# Values estimated by a neural network for possibly hypothetical materials

When MnAgNaF6 (P42nm, no. 102) is calculated with ML-r²SCAN, the hole effective mass mh* is 4.5 m_0.
We ran ML-r2SCAN+rVV10 on OsLiBr6 (I4/mcm, no. 140) and found that its hole effective mass mh* is 1.68 m_0.
We ran ML-r2SCAN+rVV10 on MnTeS3 (P21/c, no. 14) and found that its hole effective mass mh* is 1.30 m_0.
When BTe2H28C13N (R-3m) is calculated with ML-r2SCAN+rVV10, the hole effective mass mh* is 4.5 m_0.
We ran ML-r²SCAN on OsHfH6 (R-3m, no. 166) and found that its hole effective mass mh* is 0.85 m_0.
When Tl2CsBS3 (P21/m, no. 11) is calculated with ML-r2SCAN+rVV10, the hole effective mass mh* is 1.02 m_0.
When Ge14H16N10O8Mo2 (P-1, no. 2) is calculated with ML-r2SCAN+rVV10, the hole effective mass mh* is 9.4 m_0.
When NbCeNaO5 (Pnnm, no. 58) is calculated with ML-r²SCAN, the hole effective mass mh* is 3.15 m_0.
When ZrCdNa2S4 (P2/m, no. 10) is calculated with ML-r²SCAN, the hole effective mass mh* is 0.82 m_0.
When Ni2Mn3O8 (Pmn21, no. 31) is calculated with ML-r2SCAN+U, the hole effective mass mh* is 5.8 m_0.
When BiAs3O6 (P4332) is calculated with ML-r²SCAN, the hole effective mass mh* is 4.8 m_0.
When LaI2Cl (P21/m, no. 11) is calculated with ML-r2SCAN+rVV10, the hole effective mass mh* is 1.35 m_0.
When (NP4)2ZnF4 (P21/c) is calculated with ML-r2SCAN+rVV10, the hole effective mass mh* is 1.29 m_0.
When RbAgHfTe2S (P21/m) is calculated with ML-r2SCAN+rVV10, the hole effective mass mh* is 0.45 m_0.
We ran ML-r2SCAN+rVV10 on CaI2·6H2O (P321) and found that its hole effective mass mh* is 1.76 m_0.
We ran ML-r²SCAN on Sr3Ga3TaSi2O14 (P321) and found that its hole effective mass mh* is 6.4 m_0.